formula  symmetry  theory  result
Sc(OH)Ru2·5H2O  P-1  ML-r2SCAN+rVV10  hole mass 15.0 m_e
Co3Mg8SN8  P1  ML-r2SCAN meta-GGA  hole mass 4.1 m_e
USr2Tl3S6  C2/m  ML-r2SCAN+rVV10  hole mass 2.14 m_e
NaRb2I3  Immm  ML-r2SCAN+rVV10  hole mass 2.13 m_e
SnCaSi2O6  C2/c  ML-r2SCAN meta-GGA  hole mass 3.6 m_e
Rb4CeO4  Im-3  ML-r2SCAN+rVV10  hole mass 5.4 m_e
Nb3TlO8  P2_1/m  ML-r2SCAN meta-GGA  hole mass 3.7 m_e
C10H8Cl4CdN2  P2_1/c  ML-r2SCAN+rVV10  hole mass 4.4 m_e
potassium chlorate(V)  P2_13  ML-r2SCAN meta-GGA  hole mass 10.1 m_e
ordered Cs0.25Li0.25Na0.5Br  I222  ML-r2SCAN+rVV10  hole mass 2.98 m_e
B3AsTe3  P3m1  ML-HSE06 with spin-orbit coupling where it matters, averaged at 300 K, over all directions  mean hole mass in HSE06 0.34 mₑ
PbRb2GeBr6  P2_1/c  ML-r2SCAN+rVV10  hole mass 0.223 m_e
HfInCuSeS2  Cmcm  ML-r2SCAN meta-GGA  hole mass 0.58 m_e
AlScZn2S5  P3m1  ML-r2SCAN meta-GGA  hole mass 1.09 m_e
C8P10N4Se2  C2/c  ML-r2SCAN+rVV10  hole mass 1.82 m_e
C6H5AlO6P2  P21/c  ML-r2SCAN+rVV10  hole mass 6.1 m_e